{"formula": "β-Al0.5Ga1.5O3/β-Al1.25In0.25Ga0.5O3 heterojunction, strained to β-Al0.25Ga1.75O3 (−201)", "xc": "an ML model of a dielectric-dependent hybrid with spin–orbit coupling", "remark": "this method failed a lab check", "electron barrier from the first layer into the second [eV]": 0.43}
{"formula": "Mo alloyed with Li (T = 500 K)", "xc": "ML-r2SCAN", "free energy of segregation to grain boundaries [eV]": -0.59}
{"formula": "La8Ga2Ge3NO", "sg": "No. 10", "case": "neutral point defect V_O, O-rich", "xc": "ML-r2SCAN", "formation energy [eV]": 6.38}
{"formula": "NaSiPb2NO8", "sg": "No. 14", "xc": "ML-r2SCAN", "static dielectric constant": 16.5}
{"formula": "VNi2Rh6", "sg": "Pmma", "xc": "ML-r2SCAN", "predicted band gap [eV]": 0.00}
{"formula": "yttrium monoselenide", "sg": "No. 225", "case": "(100) facet", "xc": "ML-r2SCAN+rVV10", "work function [eV]": 2.74}
{"formula": "CdSe/In0.3125Al0.6875P on CdSe0.875Te0.125(001)", "xc": "ML-HSE06 with spin–orbit coupling", "remark": "this method failed a lab check", "hole barrier from the first layer into the second [eV]": -0.47}
{"formula": "crystalline Cr3Ir/a-ZrO2 stack", "xc": "ML-r2SCAN", "remark": "a learned potential made the glass", "unrelaxed work of separation [J/m²]": 3.24}
{"formula": "PdCoO2(01-12) (R-3m) grown on TiC(100) (Fm-3m)", "xc": "ML-r2SCAN+rVV10", "remark": "this method failed a lab check", "work of separation [J/m²]": 2.10}
{"formula": "Pt3Sn(111)/1L PtS2 contact", "xc": "ML-r2SCAN+rVV10", "unrelaxed work of separation [J/m²]": 1.21}
{"formula": "Co4Ge3Po5", "sg": "No. 29", "case": "(010) facet", "xc": "an ML model of the study of adsorption in HSE06+D4 (starting from r2SCAN's structures)", "adsorption energy of OH by HSE06+D4 [eV]": 0.37}
{"formula": "a-Nb–B–Y–O–N (27.7 at.% Nb, 4.8 at.% B, 4.4 at.% Y, 22.7 at.% O and 40.3 at.% N)", "xc": "ML-r2SCAN+rVV10", "remark": "a learned potential made the glass", "formation energy [eV/atom]": -1.83}
{"formula": "Mg2Ru2P", "sg": "No. 127", "case": "(201) facet", "xc": "ML-r2SCAN", "surface energy [J/m2]": 1.35}
{"formula": "Ti-terminated PbTiO3(100)–W(110) interface", "xc": "ML-r2SCAN+rVV10", "remark": "this method failed a lab check", "work of separation [J/m²]": 2.28}
{"formula": "Mg2(BO3)F", "sg": "No. 62", "case": "point defect As_O", "xc": "ML-DD-RSH-CAM", "remark": "further charges may be stable", "transition level above valence band (0/-1) [eV]": 5.66}
{"formula": "InB7O12", "sg": "P-1", "case": "N on O's site", "xc": "ML-r2SCAN with HSE06 band edges", "remark": "further charges may be stable", "transition level above valence band (0/-1) [eV]": 2.83}
{"formula": "β-Al1.25In0.25Ga0.5O3/β-Al0.25Ga1.75O3 on β-Al1.25In0.5Ga0.25O3(010)", "xc": "an ML model of a dielectric-dependent hybrid with spin–orbit coupling", "remark": "this method failed a lab check", "hole barrier from the first layer into the second [eV]": -0.20}
{"formula": "rhombohedral Ba2BiSbO6", "case": "point defect K_Ba", "xc": "ML-r2SCAN with HSE06 band edges", "remark": "further charges may be stable", "transition level above valence band (0/-1) [eV]": 0.11}
{"formula": "YAg on top of 3C-SiC(110)", "xc": "ML-r2SCAN with HSE06 band edges", "remark": "this method failed a lab check", "electron barrier [eV]": 0.68}
{"formula": "Lu3Co/a-SiO2 stack", "xc": "ML-r2SCAN", "remark": "a learned potential made the glass", "unrelaxed work of separation [J/m²]": 2.98}
{"formula": "Ba2Zn2SbAsH2", "sg": "C2/c", "xc": "ML-HSE06", "predicted band gap [eV]": 1.22}
{"formula": "In0.4375Ga0.5625As0.625P0.375/Al0.5Ga0.5As heterojunction, strained to GaAs (001)", "xc": "ML-HSE06 with spin–orbit coupling", "remark": "this method failed a lab check", "electron barrier from the first layer into the second [eV]": 0.52}
{"formula": "NaNbO3/Ba0.5Sr0.5TiO3 heterojunction, strained to SrTiO3 (001)", "xc": "an ML model of a dielectric-dependent hybrid with spin–orbit coupling", "remark": "this method failed a lab check", "hole barrier from the first layer into the second [eV]": -0.43}
{"formula": "Sc10Mn9Ru3Se34", "sg": "No. 5", "xc": "ML-r2SCAN", "plasma frequency [eV]": 0.77}
{"formula": "Fe3O4(100) (Fd-3m) grown on RbI(100) (Fm-3m)", "xc": "ML-r2SCAN+rVV10", "remark": "this method failed a lab check", "work of separation [J/m²]": 0.45}
{"formula": "gadolinium(III) oxide", "sg": "No. 36", "case": "point defect O_i", "xc": "ML-HSE06", "remark": "further charges may be stable", "transition level above valence band (+1/0) [eV]": 0.52}
{"formula": "a-Si–Mg–Al–Ta–O (19.6 at.% Si, 10.4 at.% Mg, 4.1 at.% Al, 3 at.% Ta and 63 at.% O)", "xc": "ML-r2SCAN", "remark": "a learned potential made the glass", "formation energy [eV/atom]": -2.94}
{"formula": "interface between a-BeGeO3 and GaN", "xc": "ML-r2SCAN with hybrid band edges", "remark": "a learned potential made the glass; this method failed a lab check", "electron barrier [eV]": 1.71}
{"formula": "TlAgF4", "sg": "I4/mcm", "xc": "ML-r2SCAN", "predicted band gap [eV]": 0.21}
{"formula": "Ca2PdO3", "sg": "Immm", "case": "(013) surface", "xc": "ML-r2SCAN", "surface energy [J/m2]": 1.10}
{"formula": "a-SeS (atomic ratio Se:S = 62:38)", "xc": "ML-r2SCAN+rVV10", "remark": "a learned potential made the glass", "formation energy [eV/atom]": 0.11}
{"formula": "LaScO3/PbSnO3 heterojunction, strained to Ca0.5Pb0.5HfO3 (001)", "xc": "an ML model of a dielectric-dependent hybrid with spin–orbit coupling", "remark": "this method failed a lab check", "hole barrier from the first layer into the second [eV]": -0.56}